Machine-learning estimates, not calculations

According to ML-HSE06, a nearest-neighbor pair of a gallium atom at an interstitial site and the nitrogen vacancy in wurtzite GaN (remark: shallow levels aren't counted) has a location of ε(0/-1) above the valence band edge of 3.17 eV.

According to estimated HSE06, a complex of Mg on the Si site and Sc replacing a Si atom in β-Si3N4 has an equilibrium binding energy at the valence band's top of 1.15 eV.

At the estimated HSE06 level, S on O's site next to interstitial F in MgO (Fm-3m) shows a binding energy associated with S_O(0) + F_i(-1) → S_O–F_i(-1) of 0.38 eV.

According to ML-estimated HSE06, Zn on Si's site next to interstitial Cl in Si-I has a binding energy when E_F lies at the valence band's top of 1.23 eV.

At the ML-predicted HSE06 level, In at a Hf site paired with Lu at a Hf site in HfO2 (Pca21) (remark: shallow levels aren't counted) shows a 0/-2 level relative to the VBM of 1.07 eV.

According to surrogate HSE06, Se on O's site next to Zn on Si's site in α-quartz SiO2 (remark: shallow levels aren't counted) has a ε(+1/0) measured down from the conduction band edge of 5.57 eV.

According to ML-predicted HSE06, a complex of a B atom occupying an Al site and a missing Al atom in α-Al2O3 has a binding energy (positive if they attract) (B_Al(0) + v_Al(0) → B_Al–v_Al(0)) of 1.02 eV.

According to estimated HSE06, an O interstitial beside interstitial Na in monoclinic ZrO2 has a complex binding energy, Na_i(+1) + O_i(-2) → Na_i–O_i(-1) of 0.83 eV.

According to estimated HSE06, the hafnium vacancy beside strontium on the hafnium site in HfZrO4 (Pc) (an ordered alloy) has a binding energy (Fermi level at the host's own trapped hole's level) of 1.14 eV.

According to ML-predicted HSE06, Zr substituting for B paired with Ca occupying one B site at nearest-neighbour distance in cubic BN (remark: shallow levels aren't counted) has a thermodynamic charge transition level (+2/+1) from the valence band of 0.21 eV.

According to surrogate r2SCAN, diffusing Sn interstitials carrying total charge 0 in bixbyite In2O3 has a migration barrier of 1.3 eV.

According to estimated r2SCAN, Pt in interstitial configuration in the +2 charge state in SnO (P4/nmm) (tetragonal) has a migration barrier of 1.14 eV.

At the surrogate r2SCAN level, Si on interstitial sites in charge state -2 in zinc-blende AlAs shows a migration enthalpy of 0.98 eV.

According to ML-predicted r2SCAN, interstitial N, q = -2 in GaSb (F-43m) (zinc-blende) has an activation energy for migration of 1.04 eV.

At the estimated HSE06 level, the Al_Si-Sn_Si pair in zircon-type HfSiO4 (remark: shallow levels aren't counted) shows a thermodynamic +2/+1 level above the valence band of 0.03 eV.

According to ML-estimated HSE06, the Na_Cu-K_i complex in cuprite Cu2O has an association energy for Na_Cu(0) + K_i(+1) → Na_Cu–K_i(+1) of 0.12 eV.

At the ML-predicted HSE06 level, the Ag_Si-Li_Zr complex in zircon-type ZrSiO4 (remark: shallow levels aren't counted) shows a +2/+1 level, VBM-referenced of 0.06 eV.

At the surrogate DFT-HSE06 level, a pair made of a Cr interstitial and a vanadium interstitial in AsGa shows a complex binding energy (neutral pair from neutral constituents, > 0 is attractive) of 0.81 eV.

According to ML-HSE06, the V_Zn defect directly beside Ag substituting for Zn in wurtzite ZnO (remark: shallow levels aren't counted) has a +1/0 thermodynamic level (from VBM) of 0.39 eV.

At the estimated HSE06 level, the Cd_Zn-Cl_Te pair in zinc-blende ZnTe (remark: shallow levels aren't counted) shows an energy of the +1/-1 transition above the valence band top of 1.73 eV.

According to ML-r2SCAN, the -4 state of vacancy-mediated Cd_Si (V_Si partner) in 4H-SiC has a migration energy of 3.65 eV.

At the ML-HSE06 level, the first-neighbour pair formed by substitutional W on the Sr site and substitutional Y on the Ti site in tetragonal SrTiO3 (remark: shallow levels aren't counted) shows a transition level above valence band (+3/+2) of 1.86 eV.

At the estimated HSE06 level, an interstitial Si atom as a nearest neighbour of the Mg-on-Si substitution in Si2N2O (Cmc21) shows a pair binding energy (Mg_Si(0) + Si_i(+2) → Mg_Si–Si_i(+2)) of 2.93 eV.

At the ML-predicted HSE06 level, B replacing a Ge atom paired with interstitial Ni in germanium (remark: shallow levels aren't counted) shows a ε(0/-1) referenced to the valence band edge of 0.12 eV.